Surrogate-model predictions

With surrogate r2SCAN+rVV10, we obtain for Imm2 Cu2SnTe3(121) on P42/mnm IrO2(100) an ideal work of separation of 1.2 J m-2.